Output of a DFT surrogate for possibly hypothetical materials.

Within ML-r2SCAN+U, F3 Fe1 H1 Mg1 (#130) is found to have a heat of formation of -2.50 eV per atom.

Within ML-r²SCAN, Ac1 Ag2 O4 (#15) is found to have a heat of formation of -1.50 eV per atom.